Machine-learning estimates, not calculations

- alpha-Al2O3 (R-3c), extra Ni atom between lattice sites as a nearest neighbour of Li at a site normally held by Al: surrogate HSE06 binding energy for all-neutral constituents 7.27 eV
- SnO2 (P42/mnm), interstitial N, q = -1, rutile: surrogate r2SCAN migration barrier 1.32 eV
- zinc-blende AlAs (F-43m), nearest-neighbor pair of a C interstitial and a Zn_Al substitution: ML-predicted HSE06 complex binding energy for total charge -2 -0.2 eV
- wurtzite AlN, Nb substituting for Al beside a Cl_N substitution: surrogate HSE06 charge-neutral pair binding energy 2.03 eV